Rough figures, taken from calculations and perturbed at random.

Within the approximate DFT-HSE06 approximation, the E(1-/0) - E_VBM for Al on Si's site next to Si on C's site in 4H-SiC (P63mc) takes the value 1.51 eV.
Evaluating the ΔE relative to the closest pair (lowest found, q = -1, d = 4.77 Å) for C on S's site next to F on S's site in 2H-MoS2 (P63/mmc) with approximate DFT-r2SCAN gives 1.2 eV.
Question: For Al- or Ga-site Si at the AlN-on-GaN(0001) interface (incorporated dose: 0.71x10^14 at/cm2), what is the ΔE_seg (AlN bulk → interface) in approximate DFT-r2SCAN? Answer: -0.16 eV.
With the approximate r2SCAN+rVV10 functional, the interfacial work of separation for Fm-3m MgO(100) with a Cmce KO(010) overlayer works out to about 0.66 J/m^2.
We report the approximate DFT-HSE06 metastable E_CBM - E(1-/0) for the zinc–vacancy complex (ZnGa–VO) in monoclinic gallium oxide as about 1.05 eV.
We consider Zn in place of Ge or Si at the interface of Si0.75Ge0.25 on Si(110) (1.19×10¹⁴ per cm²) (remark: the alloy is an ordered stand-in), for which the approximate DFT-HSE06 E_seg (from bulk Si) is -0.29 eV.
Turning to the boron–zinc complex (BSi–ZnSi) in diamond cubic silicon (Fd-3m), the approximate DFT-HSE06 E(2-/1-) - E_VBM amounts to about 0.60 eV.
This section concerns the boron–carbon complex (BN–CN) in hexagonal boron nitride, whose E(2-/1-) - E_VBM in approximate DFT-HSE06 is 4.8 eV.
The approximate DFT-r2SCAN data give the ΔE_seg (GaAs bulk → interface) for interfacial Cu_i in GaAs/Ge(001) (incorporated dose: 0.78x10^14 at/cm2) (remark: another sort of site lies lower) as -0.34 eV.
Turning to the chlorine–oxygen complex (ClSe–OSe) in 2H-tungsten diselenide, the approximate DFT-HSE06 E_bind (positive = bound) for neutral defects amounts to about 0.31 eV.
When F as an interstitial at the interface of Si on Si0.75Ge0.25(001) (0.83×10¹⁴ per cm²) (remark: the alloy is an ordered stand-in) is treated with approximate DFT-r2SCAN, the ΔE_seg (Si0.75Ge0.25 bulk → interface) is 0.0 eV.
Approximate dielectric-dependent hybrid + spin-orbit coupling valence band lineup (first layer measured from the second layer) for the KNbxSb1−xO3 (x = 0.25)/YInO3 heterojunction on a (001) YInO3 substrate: about -0.54 eV.
Within the approximate r2SCAN+rVV10 with HSE06 band edges approximation, the conduction band lineup (top layer measured from the bottom layer) for 1L-MgBr2/1L-MoSi2N4 takes the value 1.2 eV.
